## amorphous Ga0.7Ru0.3O1.65 on a GaN substrate
ML-r²SCAN with hybrid band edges results
remark: a learned potential made the glass; this method failed a lab check
electron barrier: 0.71 eV

## amorphous P0.6Lu0.4O2.1 on a 4H-SiC substrate
ML-r²SCAN with hybrid band edges results
remark: a learned potential made the glass; this method failed a lab check
electron barrier: 3.17 eV

## amorphous Lu0.8Hf0.2O1.6 on a monolayer MoTe2 substrate
ML-r²SCAN with hybrid band edges results
remark: a learned potential made the glass; this method failed a lab check
electron barrier: 2.53 eV

## amorphous Zr0.8Ge0.2O2 on monolayer WS2
ML-r²SCAN with hybrid band edges results
remark: a learned potential made the glass; this method failed a lab check
electron barrier: 1.37 eV

## amorphous Bi0.9Be0.1O1.45 on a 4H-SiC substrate
ML-r²SCAN with hybrid band edges results
remark: a learned potential made the glass; this method failed a lab check
electron barrier: -0.67 eV

## amorphous BeO on a monolayer MoSe2 substrate
ML-r²SCAN with hybrid band edges results
remark: a learned potential made the glass; this method failed a lab check
electron barrier: 3.61 eV

## amorphous SmNbO4 on a monolayer MoTe2 substrate
ML-r²SCAN with hybrid band edges results
remark: a learned potential made the glass; this method failed a lab check; 4f levels left out
electron barrier: 1.22 eV

## amorphous Ga0.8Ti0.2S1.6 on GaN
ML-r²SCAN with hybrid band edges results
remark: a learned potential made the glass; this method failed a lab check
electron barrier: 1.16 eV

## amorphous N0.9Hf0.1O2.45 on a GaN substrate
ML-r²SCAN with hybrid band edges results
remark: a learned potential made the glass; this method failed a lab check
electron barrier: 2.60 eV

## amorphous Sc0.9La0.1O0.91N0.39 on GaN
ML-r²SCAN with hybrid band edges results
remark: a learned potential made the glass; this method failed a lab check
electron barrier: 1.10 eV

## amorphous Sc0.9Nb0.1O1.37N0.15 on a GaAs substrate
ML-r²SCAN with hybrid band edges results
remark: a learned potential made the glass; this method failed a lab check
electron barrier: 1.54 eV

## amorphous Al0.6Mg0.4O0.95N0.24 on a 4H-SiC substrate
ML-r²SCAN with hybrid band edges results
remark: a learned potential made the glass; this method failed a lab check
electron barrier: 0.33 eV

## amorphous Al0.9Nd0.1O0.91N0.39 on a 4H-SiC substrate
ML-r²SCAN with hybrid band edges results
remark: a learned potential made the glass; this method failed a lab check; 4f levels left out
electron barrier: 0.65 eV

## amorphous Ta0.9Si0.1O2.45 on a 3C-SiC substrate
ML-r²SCAN with hybrid band edges results
remark: a learned potential made the glass; this method failed a lab check
electron barrier: 1.40 eV

## amorphous Al0.9Tm0.1O1.5 on a monolayer MoS2 substrate
ML-r²SCAN with hybrid band edges results
remark: a learned potential made the glass; this method failed a lab check; 4f levels left out
electron barrier: 2.37 eV

## amorphous MgTiO3 on AlGaAs2
ML-r²SCAN with hybrid band edges results
remark: a learned potential made the glass; this method failed a lab check
electron barrier: 0.42 eV

## amorphous Ti0.7Nb0.3O2.15 on monolayer MoSe2
ML-r²SCAN with hybrid band edges results
remark: a learned potential made the glass; this method failed a lab check
electron barrier: -0.02 eV

## amorphous GaO1.09N0.27 on a 4H-SiC substrate
ML-r²SCAN with hybrid band edges results
remark: a learned potential made the glass; this method failed a lab check
electron barrier: -1.21 eV

## amorphous Sm0.7Hf0.3O1.65 on a 4H-SiC substrate
ML-r²SCAN with hybrid band edges results
remark: a learned potential made the glass; this method failed a lab check; 4f levels left out
electron barrier: 0.09 eV

## amorphous Si0.9Al0.1O1.95 on InAlAs2
ML-r²SCAN with hybrid band edges results
remark: a learned potential made the glass; this method failed a lab check
electron barrier: 3.42 eV

## amorphous B0.6Y0.4O1.5 on Ge
ML-r²SCAN with hybrid band edges results
remark: a learned potential made the glass; this method failed a lab check
electron barrier: 3.64 eV

## amorphous Y0.5Si0.5N1.17 on a GaN substrate
ML-r²SCAN with hybrid band edges results
remark: a learned potential made the glass; this method failed a lab check
electron barrier: 1.02 eV

## amorphous Y0.9Zr0.1O1.55 on a GaN substrate
ML-r²SCAN with hybrid band edges results
remark: a learned potential made the glass; this method failed a lab check
electron barrier: 1.41 eV

## amorphous Mg2Ga2O5 on a 4H-SiC substrate
ML-r²SCAN with hybrid band edges results
remark: a learned potential made the glass; this method failed a lab check
electron barrier: -0.59 eV

## amorphous Sr0.6Sc0.4O1.2 on 3C-SiC
ML-r²SCAN with hybrid band edges results
remark: a learned potential made the glass; this method failed a lab check
electron barrier: 2.53 eV

## amorphous B0.8Ho0.2O1.5 on a Ge substrate
ML-r²SCAN with hybrid band edges results
remark: a learned potential made the glass; this method failed a lab check; 4f levels left out
electron barrier: 4.22 eV

## amorphous Sr0.6La0.4O1.2 on a Si substrate
ML-r²SCAN with hybrid band edges results
remark: a learned potential made the glass; this method failed a lab check
electron barrier: 1.12 eV

## amorphous SiZnO3 on a monolayer MoTe2 substrate
ML-r²SCAN with hybrid band edges results
remark: a learned potential made the glass; this method failed a lab check
electron barrier: 1.08 eV

## amorphous Ti0.8B0.2O1.9 on a 4H-SiC substrate
ML-r²SCAN with hybrid band edges results
remark: a learned potential made the glass; this method failed a lab check
electron barrier: -0.21 eV

## amorphous Ca0.7Si0.3O0.95N0.24 on a Ga2AsSb substrate
ML-r²SCAN with hybrid band edges results
remark: a learned potential made the glass; this method failed a lab check
electron barrier: 2.23 eV

## amorphous Ta0.8Hf0.2O2.06N0.23 on a GaN substrate
ML-r²SCAN with hybrid band edges results
remark: a learned potential made the glass; this method failed a lab check
electron barrier: 1.11 eV

## amorphous Sm0.8Sc0.2O1.5 on an InGaAs2 substrate
ML-r²SCAN with hybrid band edges results
remark: a learned potential made the glass; this method failed a lab check; 4f levels left out
electron barrier: 2.52 eV